Surrogate-model predictions

When Pnma Sb2Se3(100) on R-3m NaYS2(10-14) is calculated with estimated r2SCAN+rVV10, the interface separation energy is 0.33 J/m^2.
When a hexagonal Co(10-11)/CuBS2(110) stack is calculated with estimated r2SCAN+rVV10 (remark: this method failed a lab check: work of separation), the interface separation energy is 1.97 J/m^2.
When a LaSF(101)/GaP(110) stack is calculated with estimated r2SCAN+rVV10, the interface separation energy is 0.83 J/m^2.
When I4/mmm Cs2HgO2(110) on R-3m SmSI(0001) is calculated with estimated r2SCAN+rVV10, the interface separation energy is 0.29 J/m^2.
We ran estimated r2SCAN+rVV10 on Ca(001) on top of PtSi(111) (remark: this method has passed no lab check, and failed one on pairs that react) and found that its work of interfacial separation per unit area is 2.3 J/m^2.
When a Nb2Se(100)/Ti2AlN(10-10) stack is calculated with estimated r2SCAN+rVV10, the interface separation energy is 1.53 J/m^2.
We ran estimated r2SCAN+rVV10 on Pm-3m ZrRu(110) on I4/mmm NbPd3(101) and found that its interface separation energy is 4.74 J/m^2.
When a ZrB12(100)/Ti5Al2C3(0001) stack is calculated with estimated r2SCAN+rVV10, the interface separation energy is 5.05 J/m^2.
When a LaRh2(111)/LuMg(111) stack is calculated with estimated r2SCAN+rVV10, the interface separation energy is 3.5 J/m^2.
When a LiTl(100)/4H SiC(10-10) stack is calculated with estimated r2SCAN+rVV10 (remark: this method failed a lab check: work of separation), the interface separation energy is 2.22 J/m^2.
When a ZrB2(11-20)/SrMg2N2(10-11) stack is calculated with estimated r2SCAN+rVV10 (remark: this method failed a lab check: work of separation), the interface separation energy is 1.9 J/m^2.
When a Mo2C(010)/ZrH2(101) stack is calculated with estimated r2SCAN+rVV10, the interface separation energy is 3.09 J/m^2.
We ran estimated r2SCAN+rVV10 on Fm-3m PaN(100) on Pnma GeS(100) (remark: this method failed a lab check: work of separation) and found that its interface separation energy is 1.65 J/m^2.
When an Au(100)/K3OI(100) stack is calculated with estimated r2SCAN+rVV10 (remark: this method failed a lab check: work of separation), the interface separation energy is 1.12 J/m^2.
When Fm-3m ThN(100) on Cmcm NaAlF4(010) is calculated with estimated r2SCAN+rVV10 (remark: this method failed a lab check: work of separation), the interface separation energy is 0.85 J/m^2.
We ran estimated r2SCAN+rVV10 on a Li2AgSb(100)/BaSe(100) stack and found that its interface separation energy is 0.82 J/m^2.
When a tetragonal ZrO2(100)/In2O3(110) stack is calculated with estimated r2SCAN+rVV10, the interface separation energy is 2.91 J/m^2.
We ran estimated r2SCAN+rVV10 on a cubic CdS(111)A/SbI3(01-12) stack and found that its interface separation energy is 0.61 J/m^2.
We ran estimated r2SCAN+rVV10 on a Co2MnSi(211)/ScRh3(100) stack and found that its interface separation energy is 4.3 J/m^2.
We ran estimated r2SCAN+rVV10 on Pnma Ca3AsN(100) on Pnma SrIn2O4(001) and found that its interface separation energy is 1.11 J/m^2.
When a CaTe(100)/KMgF3(100) stack is calculated with estimated r2SCAN+rVV10, the interface separation energy is 0.42 J/m^2.
When a LaRh(010)/rhombohedral LaAlO3(01-12) stack is calculated with estimated r2SCAN+rVV10 (remark: this method failed a lab check: work of separation), the interface separation energy is 1.38 J/m^2.
When Cmcm TaB(010) on I-42d CdGeAs2(110) is calculated with estimated r2SCAN+rVV10 (remark: this method failed a lab check: work of separation), the interface separation energy is 3.36 J/m^2.
When a Rh(110)/Y3Ge5(001) stack is calculated with estimated r2SCAN+rVV10, the interface separation energy is 4.29 J/m^2.